Estimates, from a fitted model

Columns: ML-estimated mean atomic volume [Å³]; ML-estimated Young modulus [GPa]; ML-estimated Debye temperature [K]; ML-estimated thermal conductivity [W m⁻¹ K⁻¹]
RbLaP4O12 14.17 68 390 2.1
Cs2CdSn3Te8 39.6 22 120 0.40
F6FeH4NSb 11.37 33 280 0.9
RbAl6InSe2O17 12.44 140 510 2.9
SrAgF4 15.33 66 300 2.0
BH2C2Br0.97NCl0.03F3 13.60 13 200 1.7
Li13Si5 15.66 64 540 18
EuTl2N 22.6 51 150 4.5